A fitted model's guesses for real and hypothetical materials (not calculations):

BaPtO3 (C2/m) by ML-r2SCAN => elastic constant (C44) 29 GPa
La2Au2Ga3 (#12) by ML-r2SCAN => elastic constant (C44) 42 GPa
Rb3Sc2AlF12 (#144) by ML-r2SCAN => elastic constant (C44) 19 GPa
Sr5Ag2Sn3Ge2Te8Se4 (#9) by ML-r²SCAN+rVV10 => elastic constant (C44) 15 GPa